a lithium hexahydroxostannate(100) slab (P21/c, no. 14) was studied in ML-r2SCAN, where its specific surface energy equals 0.32 J m-2.